Estimates, from a fitted model

Columns: ML-estimated bandgap [electron volts]; ML-estimated formation energy [eV/at.]; ML-estimated thermal conductivity [W/m·K]; ML-estimated volume per atom [Å³]; ML-estimated rigidity modulus [gigapascals]
WBaH$_9$, 3.43 -0.19 2.77 10.54 15.4
Sn$_2$KP$_3$, 1.35 -0.31 3.08 27.0 20.0
Sn$_{0.01}$Pb$_{0.99}$Ta$_6$O$_{16}$, 3.96 -2.9 2.44 12.63 39.1
Rb$_{1.84}$H$_{0.16}$BeO$_2$, 4.46 -2.1 1.28 17.51 16.3
Pt0.0637Mn0.8463Te2 (Pa-3), 0.61 -0.40 1.51 27.6 23.1
Pb$_{0.84}$Sr$_{0.16}$Se, 0.63 -0.75 0.88 29.0 25.9
SnBa$_3$S$_5$, 2.64 -1.8 0.88 28.4 20.4
KB4.8Sm0.2PbO9, 3.18 -2.5 2.30 12.33 26.0
Mg$_{0.29}$SiMn$_{0.71}$N$_2$, 3.73 -1.1 8.4 10.84 94
ZnSi$_{0.96}$Sn$_{0.04}$P$_2$, 2.12 -0.42 17.2 19.19 54
Li$_{0.125}$Cd$_{0.5}$In$_{2.25}$Ag$_{0.125}$Te$_4$, 0.89 -0.44 0.93 34.5 13.0
ZrTb$_4$Te$_4$O$_4$, 0.81 -2.7 1.84 21.7 32.5
Ge$_{0.21}$SeSn$_{0.79}$, 0.90 -0.42 0.85 26.1 16.8
Li2Gd2Te4GeSe, 1.05 -1.2 0.65 26.7 22.3
YRbO$_2$, 5.58 -3.0 4.14 16.95 53
Zn$_{0.96}$Cd$_{0.04}$Sb (P6$_3$/mmc), 0.57 -0.08 2.71 24.7 30.5
Cd3Bi2(TeCl4)2, 2.74 -1.0 0.479 28.2 11.3
Ag$_2$ZnGe$_2$S$_6$ (Cc), 2.47 -0.48 0.58 21.4 19.6
AlLiS$_2$O$_8$, 8.45 -2.1 3.03 11.21 35.9
YP$_{4.85}$As$_{0.15}$, 0.74 -0.64 4.03 20.0 38.7
GaLa4O9Sc, 5.12 -3.6 2.21 15.47 54
Ca$_6$Pd$_{0.99}$Fe$_{0.01}$O$_8$, 2.36 -2.8 4.39 13.42 68
SnAsClO$_4$ (P2$_1$/c), 3.83 -1.6 3.77 15.96 27.9
Co$_{2.98}$Fe$_{0.02}$O$_4$, 1.55 -1.4 11.1 9.43 78
Yb3AsSe3, 1.17 -1.8 1.41 25.0 30.6
AlBi0.1Sb0.9, 1.39 -0.24 14.3 29.1 29.7
GaClO, 5.08 -1.9 6.4 18.45 21.2
Al$_{0.98}$Ga$_{0.02}$Sb (F$\bar{4}$3m), 1.61 -0.25 29.0 29.0 31.0
Sm0.77Ho0.23VO4, 3.58 -3.2 6.1 13.87 48.1
Ag$_2$BiSe$_{0.24}$O$_{2.76}$, 2.04 -0.71 0.54 16.14 16.2
Na$_{0.1}$Ni$_{0.9}$O, 3.64 -1.3 11.1 9.35 83
Gd2ScTaO7, 4.53 -3.7 1.22 12.95 86